{"compound": "Ba12Sr4Ti15GeO48", "space_group": "Cm, #8", "method": "ML-r²SCANh", "enthalpy of formation [eV atom⁻¹]": -3.4}
{"compound": "Ba6Sr12CaIn12 intermetallic", "space_group": "P-1, #2", "method": "ML-r2SCAN meta-GGA", "enthalpy of formation [eV atom⁻¹]": -0.5}
{"compound": "U3O8 (uranium oxide)", "space_group": "Cmcm, #63", "method": "ML-r²SCAN+U", "enthalpy of formation [eV atom⁻¹]": -3.4}
{"compound": "Y2Pd", "space_group": "P-3m1", "method": "ML-r2SCAN meta-GGA", "enthalpy of formation [eV atom⁻¹]": -0.5}
{"compound": "ReOsB2Ge2", "space_group": "P4mm, #99", "method": "ML-r2SCAN meta-GGA", "enthalpy of formation [eV atom⁻¹]": 0.0}
{"compound": "Ni4ZnGa3 intermetallic", "space_group": "Im-3m, #229", "method": "ML-r2SCAN meta-GGA", "enthalpy of formation [eV atom⁻¹]": -0.4}
{"compound": "MgMn2InHgO7", "space_group": "P-1, #2", "method": "ML-r²SCAN+U", "enthalpy of formation [eV atom⁻¹]": -1.8}
{"compound": "RaCO3", "space_group": "R-3c, #167", "method": "ML-rev-vdW-DF2", "enthalpy of formation [eV atom⁻¹]": -2.3}
{"compound": "MoCuCa intermetallic", "space_group": "Pca21, #29", "method": "ML-r2SCAN meta-GGA", "enthalpy of formation [eV atom⁻¹]": 0.1}
{"compound": "Na2Zn(SO4)2", "space_group": "P-1, #2", "method": "ML-r²SCAN+U", "enthalpy of formation [eV atom⁻¹]": -1.9}
{"compound": "MgMnTe2 (magnesium manganese telluride)", "space_group": "I-42d, #122", "method": "ML-HSEsol", "enthalpy of formation [eV atom⁻¹]": -0.8}
{"compound": "Er3InSi3 (erbium indium silicide)", "space_group": "P63/mmc, #194", "method": "ML-r2SCAN meta-GGA", "enthalpy of formation [eV atom⁻¹]": -0.7}